Machine-learning estimates, not calculations

| Compound | Space group | System | Method | Result |
|---|---|---|---|---|
| 4H-SiC | P63mc | single Sc atom replacing Si and one O atom in place of a host Si atom on neighbouring sites | ML-estimated HSE06 | energy lowering upon pairing, O_Si(+2) + Sc_Si(-1) → O_Si–Sc_Si(+1) 1.66 eV |
| Si-I | - | Pd in place of one Si atom beside an Ag atom occupying a Si site | estimated HSE06 | association energy for Ag_Si(-1) + Pd_Si(0) → Ag_Si–Pd_Si(-1) 1.75 eV |
| HfO2 | Pca21 | nearest-neighbor pair of substitutional W on the Hf sublattice and Sn at a Hf site | ML-predicted HSE06 | complex binding energy, Sn_Hf(-2) + W_Hf(-1) → Sn_Hf–W_Hf(-3) -0.1 eV |
| wurtzite AlN | - | indium on the aluminum site paired with a sulfur atom occupying a nitrogen site | ML-estimated HSE06 | binding energy (positive if they attract) (Fermi level at the conduction band's bottom) 0.3 eV |
| quartz (SiO2) | P3221 | F-on-O substitution directly beside one Cd atom in place of a host Si atom | ML-predicted HSE06 | reaction energy gain for Cd_Si(-1) + F_O(+1) → Cd_Si–F_O(0) 2.85 eV |
| wurtzite GaN | - | complex of Fe on the Ga site and a K atom at an interstitial site | ML-estimated HSE06 | E_B (neutral) 1.25 eV |
| α-Al2O3 | R-3c | S on O's site next to S on O's site | surrogate HSE06 | binding energy (positive if they attract) (S_O(+1) + S_O(+1) → S_O–S_O(+2)) 1.63 eV |